ErZnTe$_{2}$O$_{6}$Cl (Pmc2$_{1}$, orthorhombic) was studied in ML-r2SCAN, where its density equals 5.93 g/cm³.

RhZn$_{2}$Se$_{6}$ (P-3m1, trigonal) was studied in ML-r2SCAN+rVV10, where its resistivity times mean free path along best axis equals 17.5 ×10⁻¹⁶ Ω m².

Ga2AgIrRh2Au3 (P-4m2) was studied in ML-r2SCAN, where its mean sound speed equals 1.94 km/s.

Rh$_{6}$Pd$_{4}$Cu$_{3}$Mn$_{5}$La$_{2}$ (C2/m, monoclinic) was studied in ML-r2SCAN, where its density equals 9.4 g/cm³.

Within ML-r2SCAN shifted to the HSE06 gap, Na$_{2}$Cd$_{2}$C$_{3}$O$_{9}$ (Amm2, orthorhombic) is found to have a refractive index at 589 nm of 1.65.

Within ML-r2SCAN+rVV10, Au$_{7}$BeMgNa$_{7}$S$_{9}$ (P2$_{1}$/c, monoclinic) is found to have an elastic constant (C13) of 23 GPa.

Within ML-r2SCAN, Ra2PdO4 (I4/mmm) is found to have a density of 8.88 g/cm³.

Sc6PdGe2Se3 (C2/m) was studied in ML-r2SCAN, where its resistivity times mean free path along best axis equals 25.4 ×10⁻¹⁶ Ω m².